SrHfNi10 (Pmmm) by ML-DFT-r2SCAN → predicted Eg 0.00 eV
Au3Pt9Pd3Sn8In9 (F-43m, cubic) by ML-DFT-r2SCAN → predicted Eg 0.00 eV